ML-RPBE gives the (110) facet of CoSbRh (P4/mmm, tetragonal) an Ead of H using RPBE of -0.39 eV. ML-r²SCAN+rVV10 gives amorphous Si42Te35Mg12Nb11 oxide (remark: a learned potential made the glass) a mass density of 3.91 g/cm^3. ML-r2SCAN gives largely disordered Hf3Be on amorphous Al2O3 with 4.5 O/nm² between them (remark: a learned potential made the glass) a work of adhesion Wad for rigid separation of 3.18 J/m2. ML-r2SCAN gives Ru3Ir on amorphous ZrO2 (remark: a learned potential made the glass) a work of adhesion Wad for rigid separation of 2.13 J/m2. ML-r²SCAN+rVV10 predicts that RbNdSe2(0001) (R-3m)/CaTiO3(100) (Pnma) (remark: this method failed a lab check) has a work of separation of 0.27 J/m2. ML-r2SCAN predicts that the (201) facet of SnMo2O8 (P213, cubic) has an ionization energy of 8.12 eV. ML-r2SCAN gives ErCd2 (P6/mmm) an average linear thermal expansion coefficient at room temperature of 16.0 ×10⁻⁶ K⁻¹. ML-r²SCAN+rVV10 gives Sr6TiInNF (Fm-3m, cubic) an E_form of -0.96 eV atom⁻¹. ML-r²SCAN+rVV10 gives ordered SnAs0.25P0.75 (P-3, trigonal) an average linear thermal expansion coefficient at room temperature of 8.6 ×10⁻⁶ K⁻¹. ML-r²SCAN+rVV10 predicts that the (10-10) facet of CeThN3H (P3m1, trigonal) has an ionization energy of 3.71 eV. ML-r²SCAN+rVV10 predicts that Fe(110) on Nb2C(01−11) (anti-CdI2 structure) (remark: this method failed a lab check) has a work of separation of 4.09 J/m2. ML-r2SCAN gives Ca3Al6Si7O26 (I4/mcm, tetragonal) (remark: without LO-TO splitting) a highest optical phonon frequency at Γ of 1143 1/cm. ML-r²SCAN+rVV10 gives 1L-SnSe2 supported on RuO2(110) a work of adhesion W_adh for rigid separation of 0.38 J/m2. ML-PBEsol predicts that the (10-12) facet of Zr5V3 (P63/mcm, hexagonal) has a surface energy of 1.84 J/m2. ML-r2SCAN gives CuNpTe2 (Pc, monoclinic) (remark: without LO-TO splitting) a highest optical phonon frequency at Γ of 159 1/cm. ML-r²SCAN+rVV10 gives amorphous zirconium boron oxynitride (B/(Zr+B) = 0.3, N/(N+O) = 0.76) (remark: a learned potential made the glass) a formation energy E_f of -1.93 eV atom⁻¹.